Machine-learning estimates, not calculations

Fd-3m YRh2(111) on Pbcn Mo2C(010); ML-r2SCAN+rVV10; work of separation: 3.89 J/m²
TaS2(0001) deposited on ScPd3(111); ML-r2SCAN+rVV10; work of separation: 2.12 J/m²
TiAl(101) on TiSi2(111) (C49 structure); ML-r2SCAN+rVV10 (remark: this method has passed no lab check, and failed one on pairs that react); work of separation: 3.19 J/m²
Fm-3m Al(110) on F-43m ScPdSb(110); ML-r2SCAN+rVV10 (remark: this method failed a lab check: work of separation); work of separation: 1.77 J/m²